# Values estimated by a neural network for possibly hypothetical materials (not first-principles results)

With ML-r²SCAN, we obtain for a-SiO2/a-HfO2 (oxide layer: 50% P + 50% Sc) (remark: a learned potential made the glass; this method failed a lab check; the HfO2 is largely crystalline) a threshold voltage shift of -0.28 V. With an ML model of the study of adsorption in HSE06+D4 (starting from r2SCAN+rVV10's structures), we obtain for the (411) facet of B2 Hf5 in I4/mmm, No. 139 a ΔE_O* (HSE06+D4) of -3.7 eV. Calculations on a TaPt3 contact to 6H-SiC(0001) with ML-r2SCAN with HSE06 band edges (remark: this method failed a lab check) yield an n-type Schottky barrier of 1.5 eV. Calculations on the (100) surface of Pb2Ge2S6 in P21/c with ML-r2SCAN+rVV10 yield a VBM depth below vacuum of 5.9 eV. Calculations on Hf3Ti6RuAu2O23 in Pnma with ML-r²SCAN yield an estimated band gap E_g of 0.6 eV. Calculations on Cs1 F6 Fr2 Ir1 in Fm-3m, No. 225 with ML-r²SCAN yield a ΔH_f of -2.5 eV/atom. Calculations on the (100) surface of ZrV4W in F-43m with ML-LDA yield an electron work function of 4.0 eV. With ML-r²SCAN, we obtain for Sn6 Tm1 Zn6 in P-1, No. 2 a plasma energy of 4.8 eV.